Crystal, Symmetry, Case, Method, Formation energy [eV]
BaCo2V2O8, P-3, "neutral vacancy on the O sublattice (v(O)), at the O-rich extreme", ML-r²SCAN+U, 4.83
PtCuPbSe3, P212121, "neutral vacancy on the Se sublattice (VSe), at the Se-rich extreme", ML-DFT (r2SCAN), 1.77
Sn2Zr3S8, C2/m, "neutral vacancy on the S sublattice (VS), at the S-rich extreme", ML-r²SCAN+rVV10, 2.92
Zr4ScN6, C2/m, "neutral vacancy on the N sublattice (VN), at the N-rich extreme", ML-DFT (r2SCAN), 3.72
AlCe, Cmcm, "neutral vacancy on the Ce sublattice (VCe), at the Ce-rich extreme", ML-DFT (r2SCAN), 2.59
MoBa3N4, Pmn21, "neutral vacancy on the Ba sublattice (VBa), at the Ba-rich extreme", ML-DFT (r2SCAN), 4.41
Ti4Y3SrO12, Pm, "neutral vacancy on the O sublattice (VO), at the O-rich extreme", ML-DFT (r2SCAN), 6.52
Co3CuN, Pm-3m, "neutral N vacancy, N-rich", ML-DFT (r2SCAN), 0.95
TiB4, Immm, "neutral vacancy on the Ti sublattice (VTi), at the Ti-rich extreme", ML-DFT (r2SCAN), 3.45
Ti3MnN4, P4/mmm, "neutral vacancy on the N sublattice (VN), at the N-rich extreme", ML-DFT (r2SCAN), 1.47
Cu2VB2C, I4/mmm, "neutral vacancy on the Cu sublattice (v(Cu)), at the Cu-rich extreme", ML-DFT (r2SCAN), 0.49
Ga26BiN27, Fm-3m, "neutral vacancy on the N sublattice (VN), at the N-rich extreme", ML-DFT (r2SCAN), 0.20
Ag2Mn3CsTe6, P-3m1, "neutral vacancy on the Ag sublattice (VAg), at the Ag-rich extreme", ML-r²SCAN+rVV10, 0.32
Ba3Ta4NbO15, P4/mbm, "neutral O vacancy, O-rich", ML-DFT (r2SCAN), 6.24
InAgO2, P63/mmc, "neutral vacancy on the O sublattice (VO), at the O-rich extreme", ML-DFT (r2SCAN), 3.51
PbSm2TiO7, P2/c, "neutral O vacancy, O-rich", ML-DFT (r2SCAN), 1.85